Surrogate-model predictions

surrogate hybrid DFT (HSE06) predicts that a sodium interstitial defect complexed with a substitutional zinc impurity (Na(i)–Zn(Si)) in diamond cubic Si (space group Fd-3m) (remark: shallow levels aren't counted) has a charge-state transition level (0/-1) referenced to the VBM of 0.26 eV.

ML-estimated hybrid DFT (HSE06) predicts that a chlorine interstitial defect complexed with a substitutional platinum impurity (Cl(i)–Pt(C)) in diamond (C) (remark: shallow levels aren't counted) has a charge-state transition level (0/-1) referenced to the VBM of 3.12 eV.

ML-hybrid DFT (HSE06) predicts that Sn on C's site next to interstitial vanadium (V, which isn't a vacancy) in 4H-SiC (space group P63mc) (remark: shallow levels aren't counted) has a charge-state transition level (0/-1) referenced to the VBM of 3.06 eV.

ML-predicted hybrid DFT (HSE06) predicts that substitutional germanium on the silicon site complexed with substitutional cadmium on the silicon site (Ge(Si)–Cd(Si)) in alpha-quartz SiO2 (space group P3221) (remark: shallow levels aren't counted) has a charge-state transition level (+1/0) referenced to the VBM of 0.59 eV.

estimated hybrid DFT (HSE06) gives O on N's site next to interstitial Si in beta-Si3N4 (space group P63/m) (remark: shallow levels aren't counted) a charge-state transition level (+1/-1) referenced to the VBM of 3.23 eV.

ML-estimated hybrid DFT (HSE06) predicts that substitutional magnesium on the hafnium site complexed with substitutional beryllium on the hafnium site (Mg(Hf)–Be(Hf)) in ZrHfO4 (space group Pc) (ordered arrangement of the alloy atoms) (remark: shallow levels aren't counted) has a charge-state transition level (0/-1) referenced to the VBM of 1.44 eV.

ML-predicted hybrid DFT (HSE06) predicts that a potassium interstitial defect complexed with a chromium interstitial defect (K(i)–Cr(i)) in cubic Sc2O3 (remark: shallow levels aren't counted) has a charge-state transition level (+4/+3) referenced to the VBM of 1.59 eV.

ML-estimated hybrid DFT (HSE06) predicts that substitutional niobium on the zirconium site complexed with substitutional carbon on the zirconium site (Nb(Zr)–C(Zr)) in monoclinic ZrO2 (space group P21/c) (remark: shallow levels aren't counted) has a charge-state transition level (+4/+3) referenced to the VBM of 0.23 eV.

estimated hybrid DFT (HSE06) predicts that Ag on Ge's site next to Al on Ge's site in diamond-cubic Ge (space group Fd-3m) (remark: shallow levels aren't counted) has a charge-state transition level (0/-1) referenced to the VBM of 0.15 eV.

estimated hybrid DFT (HSE06) predicts that substitutional tungsten on the hafnium site complexed with substitutional lutetium on the hafnium site (W(Hf)–Lu(Hf)) in o-HfO2 (space group Pca21) (remark: shallow levels aren't counted) has a charge-state transition level (0/-1) referenced to the VBM of 3.67 eV.

ML-estimated hybrid DFT (HSE06) gives substitutional iron on the titanium site complexed with substitutional beryllium on the titanium site (Fe(Ti)–Be(Ti)) in rutile TiO2 (remark: shallow levels aren't counted) a charge-state transition level (+1/0) referenced to the VBM of 0.61 eV.

ML-predicted hybrid DFT (HSE06) predicts that substitutional boron on the hafnium site complexed with substitutional aluminum on the silicon site (B(Hf)–Al(Si)) in zircon-type HfSiO4 (remark: shallow levels aren't counted) has a charge-state transition level (+1/0) referenced to the VBM of 0.51 eV.

surrogate hybrid DFT (HSE06) predicts that a sodium interstitial defect complexed with substitutional potassium on the gallium site (Na(i)–K(Ga)) in wurtzite GaN (remark: shallow levels aren't counted) has a charge-state transition level (+1/0) referenced to the VBM of 0.71 eV.

surrogate hybrid DFT (HSE06) predicts that an iron interstitial defect complexed with substitutional aluminum on the zinc site (Fe(i)–Al(Zn)) in wurtzite ZnO (space group P63mc) (remark: shallow levels aren't counted) has a charge-state transition level (+2/+1) referenced to the VBM of 1.94 eV.

estimated hybrid DFT (HSE06) gives an iron interstitial defect complexed with substitutional beryllium on the gallium site (Fe(i)–Be(Ga)) in beta-Ga2O3 (remark: shallow levels aren't counted) a charge-state transition level (+1/0) referenced to the VBM of 2.75 eV.

ML-hybrid DFT (HSE06) gives substitutional oxygen on the sulfur site complexed with substitutional lanthanum on the molybdenum site (O(S)–La(Mo)) in molybdenite (MoS2) (space group P63/mmc) (remark: shallow levels aren't counted) a charge-state transition level (+1/0) referenced to the VBM of 0.09 eV.

ML-estimated hybrid DFT (HSE06) gives substitutional silicon on the gallium site complexed with substitutional chlorine on the arsenic site (Si(Ga)–Cl(As)) in zinc-blende GaAs (space group F-43m) (remark: shallow levels aren't counted) a charge-state transition level (+1/-1) referenced to the VBM of 1.23 eV.

estimated hybrid DFT (HSE06) predicts that substitutional tellurium on the arsenic site complexed with substitutional sodium on the aluminum site (Te(As)–Na(Al)) in cubic AlAs (remark: shallow levels aren't counted) has a charge-state transition level (0/-1) referenced to the VBM of 0.44 eV.

ML-predicted hybrid DFT (HSE06) gives a cobalt interstitial defect complexed with substitutional zinc on the beryllium site (Co(i)–Zn(Be)) in alpha-BeO (remark: shallow levels aren't counted) a charge-state transition level (+1/0) referenced to the VBM of 6.87 eV.

ML-predicted hybrid DFT (HSE06) gives a nitrogen interstitial defect complexed with substitutional niobium on the lanthanum site (N(i)–Nb(La)) in rhombohedral AlLaO3 (space group R-3c) (remark: shallow levels aren't counted) a charge-state transition level (+1/0) referenced to the VBM of 3.32 eV.

surrogate hybrid DFT (HSE06) predicts that substitutional sulfur on the silicon site complexed with substitutional gallium on the silicon site (S(Si)–Ga(Si)) in zinc-blende SiGe (ordered arrangement of the alloy atoms) (remark: shallow levels aren't counted) has a charge-state transition level (+1/0) referenced to the VBM of 0.73 eV.

ML-estimated hybrid DFT (HSE06) gives substitutional titanium on the tungsten site complexed with substitutional calcium on the tungsten site (Ti(W)–Ca(W)) in 2H-WS2 (space group P63/mmc) (remark: shallow levels aren't counted) a charge-state transition level (0/-1) referenced to the VBM of 0.2 eV.

surrogate hybrid DFT (HSE06) predicts that substitutional lanthanum on the indium site complexed with substitutional germanium on the indium site (La(In)–Ge(In)) in ZnGaInO4 (space group P2/m) (ordered arrangement of the alloy atoms) (remark: shallow levels aren't counted) has a charge-state transition level (+2/+1) referenced to the VBM of 0.01 eV.

ML-hybrid DFT (HSE06) gives substitutional strontium on the aluminum site complexed with substitutional manganese on the aluminum site (Sr(Al)–Mn(Al)) in wurtzite AlN (space group P63mc) (remark: shallow levels aren't counted) a charge-state transition level (-1/-2) referenced to the VBM of 3.17 eV.

ML-predicted hybrid DFT (HSE06) predicts that substitutional selenium on the oxygen site complexed with substitutional indium on the silicon site (Se(O)–In(Si)) in zircon-type ZrSiO4 (remark: shallow levels aren't counted) has a charge-state transition level (+4/+3) referenced to the VBM of 0.55 eV.

surrogate hybrid DFT (HSE06) gives Br on O's site next to interstitial Cu in bixbyite In2O3 (space group Ia-3) (remark: shallow levels aren't counted) a charge-state transition level (+3/+2) referenced to the VBM of 1.02 eV.

surrogate hybrid DFT (HSE06) predicts that interstitial tungsten complexed with substitutional calcium on the tungsten site (W(i)–Ca(W)) in 2H-WSe2 (remark: shallow levels aren't counted) has a charge-state transition level (+1/0) referenced to the VBM of 0.14 eV.

ML-predicted hybrid DFT (HSE06) predicts that substitutional tungsten on the calcium site complexed with substitutional chlorine on the fluorine site (W(Ca)–Cl(F)) in CaF2 (space group Fm-3m) (remark: shallow levels aren't counted) has a charge-state transition level (+3/+2) referenced to the VBM of 0.71 eV.

estimated hybrid DFT (HSE06) predicts that Be on Al's site next to N on O's site in alpha-Al2O3 (space group R-3c) (remark: shallow levels aren't counted) has a charge-state transition level (+4/+3) referenced to the VBM of 0.6 eV.

estimated hybrid DFT (HSE06) gives Sn on B's site next to a vacancy of B in cubic BAs (space group F-43m) (remark: shallow levels aren't counted) a charge-state transition level (0/-1) referenced to the VBM of 0.86 eV.

ML-predicted hybrid DFT (HSE06) gives substitutional tellurium on the oxygen site complexed with substitutional nitrogen on the oxygen site (Te(O)–N(O)) in A-type La2O3 (remark: shallow levels aren't counted) a charge-state transition level (-1/-3) referenced to the VBM of 5.25 eV.